Calculated results with some random noise added

monoclinic HfO2, complex of a Si atom occupying a Hf site and a Li_i interstitial / approximate HSE06 / binding energy (positive if they attract) (between neutral defects) 1.7 eV
wurtzite GaN in P63mc, P on N's site next to Sn on Ga's site / approximate HSE06 / binding energy evaluated at mid-gap 0.46 eV
Ge-I, In substituting for Ge beside In in place of one Ge atom / approximate HSE06 / -1/-2 thermodynamic level (from VBM) -0.12 eV
HfZrO4 in Pc, Ga on Hf's site next to a vacancy of O, an ordered alloy / approximate HSE06 / defect-pair binding energy for Ga_Hf(0) + v_O(+2) → Ga_Hf–v_O(+2) 0.61 eV
A-La2O3, silicon atom occupying a lanthanum site / approximate HSE06 / +1/-1 level below the conduction band minimum 0.57 eV
bixbyite In2O3, 1NN complex of substitutional C on the O site with substitutional Hf on the In site / approximate HSE06 (remark: C_O–Hf_In(+7) may not be converged; the host may rearrange around C_O–Hf_In(+5); C_O–Hf_In(+5) may not be converged) / transition level above valence band (+7/+5) 0.92 eV
cubic BN, In interstitial, q = +3 / approximate r2SCAN (remark: In r2SCAN a form with the displaced host atom further from the guest, or the host further rearranged, lies up to 0.3 eV below the lowest compact form) / migration barrier (in all three dimensions) 4.84 eV
rutile GeO2 in P42/mnm, N in place of one O atom beside Ga substituting for Ge / approximate HSE06 (remark: Ga_Ge–N_O(+3) has rearranged away from the named sites; the host may rearrange around N_O(+4)) / binding energy (positive if they attract) (Ga_Ge(-1) + N_O(+4) → Ga_Ge–N_O(+3)) 2.75 eV